Machine-learning estimates, not calculations

{"compound": "BaNbO3 (111) (Pm-3m) on top of strontium chloride (111) (Fm-3m)", "method": "ML-estimated r2SCAN+rVV10", "remark": "this method failed a lab check: work of separation", "W_sep [J/m²]": 0.7}